Estimates, from a fitted model

# ML-estimated bulk modulus [GPa]; ML-estimated highest phonon frequency [cm^-1]; ML-estimated indentation hardness [HV]; ML-estimated Debye temperature Θ_D [kelvins]; ML-estimated total thermal conductivity [W/mK]
ZrWCu, 170 256 771 331 31
Lu2N, 120 388 611 299 17
Cd7Ru12Y2, 160 273 478 290 15
CuCaP3F13, 18 934 282 256 1.3
Gd0.95Er0.05NiMg, 57 259 305 244 14
MoY10, 44 170 103 224 1.5
Rb2SrC2O6, 39 1416 211 282 1.1
Eu0.5Lu0.5C2, 74 1643 503 271 14
InKSi2O6, 90 1060 748 505 4.1
Nb0.95Ta0.05B1.99, 300 809 2504 826 90
TlCsF2, 22 217 63 137 0.52
MgTl2Nd, 51 177 142 172 22
CF3 (Pnma, no. 62), 6.7 1467 118 203 2.5
Mg1.93Sb0.07Ir2O7, 190 718 1227 471 6.7
CrSr6N5, 67 713 436 302 2.0
CdBaC2O6, 68 1420 282 331 2.1
TbSe2, 80 209 261 246 10
CaCo0.03Pd2.97B0.32, 130 377 439 260 37
OsCrCo, 270 286 633 448 26
Ir2K6O7, 39 694 293 246 1.8
Gd2SrIn2O7, 150 663 797 411 2.1
NaAl0.73Ge2Fe0.27O6, 110 938 728 518 3.8
Hf0.75Nb2.25Sn0.9, 150 249 652 255 8
Co2O2.25S0.75, 130 744 726 441 4.6